Surrogate-model predictions

We ran ML-predicted r2SCAN+rVV10 on the CoSi₂(111) [Fm3̄m]/RbNdSe₂(101̄4) [R3̄m] interface (remark: this method failed a lab check: work of separation) and found that its work of separation is 0.74 J/m².

When Pm-3m TmAu(100) on P4/mmm TiAlN2(001) [rock salt (100)] is calculated with ML-predicted r2SCAN+rVV10, the work of separation is 2.35 J/m².

When the Cu₂GeTe₃(121) [Imm2]/K₂Se(111) [Fm3̄m] interface is calculated with ML-predicted r2SCAN+rVV10 (remark: this method failed a lab check: work of separation), the work of separation is 0.47 J/m².

We ran ML-predicted r2SCAN+rVV10 on the Pb(100) [Fm3̄m]/Ni(100) [Fm3̄m] interface and found that its work of separation is 2.69 J/m².

We ran ML-predicted r2SCAN+rVV10 on the YAg(100) [Pm3̄m]/ZnSnSb₂(100) [I4̄2d] interface (remark: this method failed a lab check: work of separation) and found that its work of separation is 2.11 J/m².

We ran ML-predicted r2SCAN+rVV10 on the Pt(111) [Fm3̄m]/TiRu(111) [Pm3̄m] interface and found that its work of separation is 5.6 J/m².

When the Ta₂C(0001) [P3̄m1]/RuB₂(100) [Pmmn] interface is calculated with ML-predicted r2SCAN+rVV10, the work of separation is 5.25 J/m².

We ran ML-predicted r2SCAN+rVV10 on the HfSi(001) [Pnma]/CaF₂(110) [Fm3̄m] interface (remark: this method failed a lab check: work of separation) and found that its work of separation is 0.93 J/m².

We ran ML-predicted r2SCAN+rVV10 on R-3 Mo3Te4(10-11) on P4132 Ta3Al2C(100) and found that its work of separation is 2.31 J/m².

We ran ML-predicted r2SCAN+rVV10 on the Pt₃Ge(211) [I4/mcm]/LaGa₂(101̄1) [P6/mmm] interface and found that its work of separation is 2.97 J/m².

We ran ML-predicted r2SCAN+rVV10 on the Nb₂C(100) [Pnma]/Ni₃Se₂(101̄1) [R32] interface and found that its work of separation is 2.63 J/m².

We ran ML-predicted r2SCAN+rVV10 on the NbB₂(101̄1) [P6/mmm]/SiC₂N₄(111) [Pn3̄m] interface (remark: this method failed a lab check: work of separation) and found that its work of separation is 1.21 J/m².

We ran ML-predicted r2SCAN+rVV10 on the AgI(111)A [F4̄3m]/InS(010) [Pnnm] interface and found that its work of separation is 0.36 J/m².

We ran ML-predicted r2SCAN+rVV10 on the ZrB₂(112̄0) [P6/mmm]/ScPt₃(100) [Pm3̄m] interface and found that its work of separation is 4.31 J/m².

When the ZrO₂(100) [P4₂/nmc]/Fe₂O₃(011̄2) [R3̄c] interface is calculated with ML-predicted r2SCAN+rVV10, the work of separation is 1.87 J/m².

We ran ML-predicted r2SCAN+rVV10 on the GeS(001) [Pnma]/BaSe(100) [Fm3̄m] interface and found that its work of separation is 0.31 J/m².